Estimated by a model fitted to DFT

{"formula": "baddeleyite-type HfO2", "case": "substitutional I on the O site with the Cu_i defect as its nearest neighbour", "xc": "surrogate HSE06", "charge-conserving binding energy for I_O(+1) + Cu_i(-1) → I_O–Cu_i(0) [eV]": 1.1}